Machine-learned estimates follow: all values approximate what the named method would give, and none is a calculation or measurement. Some random noise has been added.

Using ML-HSE06, we find that the binding energy E_b (neutral defects, positive if bound) for the Cl(Si)–Cl(i) center in diamond cubic silicon is 3.0 eV.
For the pairing energy (neutral pair from neutral constituents, positive means attraction) of a Ga-for-Si substitution paired with a Li-for-Ge substitution (GaSi–LiGe) in zinc-blende SiGe (ordered arrangement of the alloy atoms), ML-HSE06 yields 0.8 eV.
Question: For a Sr substitutional complexed with a vanadium substitutional in Si (elemental silicon), what is the binding energy (positive if they attract) (between neutral defects) in ML-HSE06? Answer: 3.4 eV.
Method: ML-HSE06; property: binding energy Eb for neutral pair from neutral constituents (positive = bound); structure: the Ta_Ge-Zr_Ge associate in zinc-blende SiGe (ordered alloy phase); value: 0.77 eV.
If you need the binding energy (positive if they attract) (between neutral defects) for the (Ga_Ge–Mg_Ge) defect complex in zinc-blende Si0.5Ge0.5 (compositionally ordered alloy), ML-HSE06 gives 0.7 eV.
Checked the ML-HSE06 binding energy for neutral defects (isolated defects minus complex) for Cl_i-Ag_i in Si and got 0.91 eV.
For a B_Si-In_Si pair in zinc-blende Si0.5Ge0.5 (an ordered alloy), the association energy (neutral defects, > 0 is attractive) expected from ML-HSE06 is 0.1 eV.
The short answer is that the ML-HSE06 binding energy (positive if they attract) (between neutral defects) for the Niᵢ-F_Ge associate in Ge is 1.6 eV.
